Machine-learning estimates, not calculations

HfO2 (Pca21), interstitially diffusing Pd, q = +2, polar orthorhombic / ML-HSE06 / migration barrier 2.34 eV
4H-SiC (P63mc), Ca on Si's site next to interstitial vanadium (V, which isn't a vacancy) / ML-HSE / pairing energy (Ca_Si^-2 + vanadium_i^+1 ⇌ (Ca_Si–vanadium_i)^-1, isolated defects minus complex) 1.85 eV
diamond-cubic Ge (Fd-3m), complex of W substituting for Ge and B occupying one Ge site at nearest-neighbour separation / estimated HSE06 / fixed-charge binding energy (q = +1) 0.42 eV
α-Al2O3, Mg atom at an interstitial site, q = 0 / surrogate r2SCAN / energy barrier for diffusion (excluding formation) 1.73 eV
HfZrO4 (Pc), Ca_Zr-Zn_Hf pair, an ordered alloy / surrogate HSE06 (remark: shallow levels aren't counted) / ε(-1/-2) referenced to the valence band edge 1.34 eV
hafnon, HfSiO4, P on Si's site next to Sc on Si's site / ML-HSE06 (remark: shallow levels aren't counted) / transition level above valence band (+1/0) 0.54 eV
Rh (Fm-3m), interstitial He atoms, fcc / estimated r2SCAN / migration barrier 0.4 eV
SiGe, ordered as zinc blende (the real alloy is random), nearest-neighbor pair of a cobalt atom at an interstitial site and a F_Ge substitution / surrogate HSE06 (remark: shallow levels aren't counted) / 0/-1 thermodynamic level (from VBM) 1.03 eV
InGaZnO4 (P2/m), substitutional Ga on the Zn sublattice paired with Te in place of one O atom, an ordered alloy / ML-HSE06 / binding energy at E_F = the valence band's top -1.58 eV
BAs, H interstitial [+1], zinc-blende / ML-predicted r2SCAN / kinetic barrier to long-range diffusion 0.59 eV
anatase TiO2, Sb_Ti–V_Ti complex in the -3 charge state / surrogate r2SCAN / diffusion barrier 2.66 eV
silicon, Cl on Si's site next to Re on Si's site / ML-HSE06 / fixed-charge binding energy (q = +2) 1.39 eV
ZrO2 (P42/nmc), interstitial C atoms in the +2 charge state, tetragonal / ML-estimated r2SCAN / long-range migration barrier 1.16 eV
wurtzite GaN, Ag on the Ga sublattice and Si on the Ga sublattice on neighbouring sites / ML-estimated HSE06 (remark: shallow levels aren't counted) / energy of the +1/0 transition above the valence band top 0.5 eV
diamond, N_i interstitial beside As substituting for C / ML-HSE06 / binding energy (positive if they attract) (As_C(+1) + N_i(-1) → As_C–N_i(0)) 1.54 eV
GeO2 (P42/mnm), interstitial Pd diffusion, rutile, charge 0 / estimated r2SCAN / long-range migration barrier 0.43 eV
ZnS (F-43m), Te migration by the vacancy mechanism, zinc-blende, on S's site, paired with a vacancy of S, charge -2 / estimated r2SCAN / migration barrier 3.01 eV
bixbyite In2O3, Mo_In-Ta_In pair / ML-HSE06 (remark: shallow levels aren't counted) / thermodynamic +4/+3 level above the valence band 1.65 eV
zinc-blende AlAs, P_int [-1] / ML-estimated r2SCAN / migration enthalpy 0.89 eV
zinc-blende GaAs (F-43m), C_i-F_i complex / ML-estimated HSE06 / energy lowering upon pairing, C_i(+1) + F_i(-1) → C_i–F_i(0) 1.07 eV
Si3N4 (P63/m), Pd migration by the interstitial mechanism, β-phase, charge +1 / ML-r2SCAN / activation energy for migration 0.24 eV
litharge-type SnO, Mn(i) [+2] / ML-estimated HSE06 / migration barrier 0.64 eV
cubic InP (F-43m), first-neighbour pair formed by a single Co interstitial and the C interstitial / ML-estimated HSE06 / energy lowering upon pairing, C_i(0) + Co_i(+1) → C_i–Co_i(+1) 0.82 eV
bulk 2H-MoS2, substitutional Ti on the Mo sublattice beside In on the Mo site / ML-estimated HSE06 / Fermi-level-dependent binding energy at the valence band's top 0.13 eV
α-quartz SiO2, Zn at a site normally held by Si in the first coordination shell of one I atom in place of a host O atom / ML-predicted HSE06 / binding energy of the neutral pair 7.33 eV
zinc-blende GaP, Nb(i) in charge state +3 / ML-r2SCAN / migration barrier 1.56 eV
sphalerite ZnSe, sodium at a zinc site next to a C_i interstitial / ML-estimated HSE06 / binding energy (positive if they attract) (between neutral defects) 1.56 eV
wurtzite AlN, complex of Ge at an Al site and substitutional La on the Al sublattice / ML-estimated HSE06 (remark: shallow levels aren't counted) / +2/+1 level relative to the VBM 0.14 eV
LiTaO3 (R3c), migration of interstitial manganese, rhombohedral, charge +1 / estimated r2SCAN / migration energy 1.29 eV
La2O3, C_O with a neighbouring V_O with charge -2, hexagonal / ML-estimated HSE06 / hopping barrier for long-range diffusion 2.27 eV
TiC (Fm-3m), W_Ti with a neighbouring V_Ti, rock-salt / ML-estimated r2SCAN / diffusion barrier 5.64 eV
orthorhombic Si2N2O, substitutional As on the O sublattice next to Fe at a Si site / surrogate HSE06 / defect-pair binding energy for As_O(+1) + Fe_Si(0) → As_O–Fe_Si(+1) 2.41 eV